ML-r²SCAN gives Cs₂AgGe₃P (space group P2₁3) a heat of formation of -0.24 eV per atom.

ML-r2SCAN+rVV10, from the Fermi surface predicts that Mn₂PdTe₆ (space group P3̄1m) has a mean free-carrier plasma frequency ωpl of 3.39 eV.

ML-r2SCAN+rVV10 predicts that Fe(110) on B-type pentoxide-structured Ta₂O₅(100) (remark: this method failed a lab check) has a work of separation of 1.68 J/m2.

ML-r²SCAN predicts that (Sr,Zr)Ox-inserted amorphous SiO₂/HfO₂ at a cation dose of 10.9×10¹⁴ cm⁻² (50% Sr, 50% Zr) (remark: a learned potential made the glass; this method failed a lab check; the HfO2 is largely crystalline) has a ΔVth of -0.695 V.

ML-r²SCAN predicts that a neutral O vacancy in Mg6Ti3C2O7 (space group P-3m1) (O-rich) has a defect formation enthalpy ΔHf of 6.36 eV.

ML-r2SCAN+rVV10 gives Ca₂₈Te₇Au₂Se₈S₁₄ (space group Pbam) (temperature: 300) an isotope-pure κph at T = 300 K, averaged over directions (BTE, r2SCAN) of 1.74 W/(m·K).

ML-r2SCAN+rVV10 gives SnS₂(0001) [P3̄m1] on a PbZrO₃(001) [Pbam] substrate (remark: this method failed a lab check) a work of separation of 0.41 J/m2.

ML-r²SCAN predicts that the a-Al₂O₃–Ti₃Fe interface, with 2 O/nm² at the interface (remark: a learned potential made the glass; this method failed a lab check) has an effective workfunction Φ_eff of 3.70 eV.

ML-HSE predicts that LaAgTe₂ (space group P3m1) has a high-frequency relative permittivity of 8.0.

ML-r2SCAN, quasi-harmonic to first order predicts that LaY₄Pd₅ (space group P4/mmm) has a r²SCAN orientation-averaged coefficient of linear thermal expansion at 300 K of 12.6 ppm/K.

ML-r2SCAN+rVV10 with HSE06 band edges gives a Zn(0001) contact to 1L MoSe₂ (remark: this method failed a lab check) an n-type SBH of 0.57 eV.

ML-r2SCAN+U+rVV10 predicts that La₃Ga₄B₅O₁₈ (space group Cc) (remark: without LO-TO splitting) has a highest phonon wavenumber at q = 0 (without LO–TO splitting) of 1290 cm⁻¹.